Estimates for ideal, clean interfaces

Compound & Method & Work of separation [J/m2] \\
\hline
P4/mbm Nb3Si2(111) on Fm-3m Ag(111) & ML-r2SCAN+rVV10 & 2.5 \\
RbHoO2(10-14)/Sr2SnS4(010) stack & ML-r2SCAN+rVV10 & 0.8 \\